All results below come from a machine-learned surrogate that estimates what the named method would give; none is a calculation or measurement. Some random noise has been added.

Using ML-predicted r2SCAN, we find that the best-site segregation energy for the Li/Ge(110) interface with Al substituting for Ge (remark: an idealized interface) is about -1.0 eV.
The minimum segregation energy (interface minus semiconductor interior, at the most favourable site) that ML-predicted r2SCAN assigns to substitutional Se at the interface of YC2 on Si(110) (remark: an idealized interface) is -2.70 eV.
Q: What is the ML-predicted r2SCAN best-site segregation energy (interface minus semiconductor interior) for a substitutional Bi atom at the junction of Pb and Si(111) (remark: an idealized interface)? A: -1.7 eV.
Here the interfacial dopant segregation energy for PtAl2 on Si(110) with the Sc_i defect at the interface (remark: an idealized interface) is given by ML-predicted r2SCAN as -2.67 eV.
This section concerns W at an interstitial site at the junction of YGe (CrB type) and Si(111) (remark: an idealized interface), whose interfacial segregation energy in ML-predicted r2SCAN is -1.5 eV.
